# A fitted model's guesses for real and hypothetical materials (not calculations)

- B1 Mn2 (space group I4/mcm), Mn vacancy migration, path: the easiest: ML-r2SCAN on a learned potential's paths activation barrier for hopping 1.72 eV
- ZrIr5Si (space group P4/mmm), Ir migration by the interstitial mechanism, path: the easiest: ML-r2SCAN on a learned potential's paths activation barrier for hopping 1.00 eV
- K1 O2 Sc1 (space group R3̄m), K vacancy migration, ion charge: 1, path: the easiest: ML-r2SCAN on a learned potential's paths activation barrier for hopping 0.45 eV
- Al1 N1 (space group P6₃mc), Al vacancy migration, ion charge: 3, path: the easiest: ML-r2SCAN on a learned potential's paths activation barrier for hopping 2.22 eV
- Ag2 Sn1 Sr3 (space group Cmmm), interstitial Sr (Srᵢ) diffusion, path: the easiest: ML-r2SCAN on a learned potential's paths activation barrier for hopping 0.17 eV
- Be2Al2ZnIn4Te12 (space group P21), Zn migration by the vacancy mechanism, charge: 2, path: the easiest: ML-r2SCAN+rVV10 on a learned potential's paths activation barrier for hopping 1.32 eV
- Cu2 S4 Si1 Zn1 (space group Cmcm), interstitial Si (Siᵢ) diffusion, ion charge: 1, path: the easiest: ML-HSE06 on a learned potential's paths activation barrier for hopping 0.81 eV
- Ag2 Ca1 S2 Se2 Si1 (space group C2), interstitial Ag (Agᵢ) diffusion, ion charge: 1, path: the easiest: ML-HSE06 on a learned potential's paths activation barrier for hopping 0.05 eV
- Ba2 Cd1 Sb2 (space group Ibam), interstitial Sb (Sbᵢ) diffusion, path: the easiest: ML-HSE06 on a learned potential's paths activation barrier for hopping 0.53 eV
- Fe1 La1 O3 (space group Pnma), La vacancy migration, ion charge: 3, path: the easiest: ML-r2SCAN on a learned potential's paths activation barrier for hopping 3.28 eV
- Co2 Ge1 Zn1 (space group P4/mmm), Co vacancy migration, path: the easiest: ML-r2SCAN on a learned potential's paths activation barrier for hopping 1.58 eV
- As3 Ba5 Cl1 O12 (space group Cmce), Cl vacancy migration, ion charge: -1, path: the easiest: ML-r2SCAN on a learned potential's paths activation barrier for hopping 0.70 eV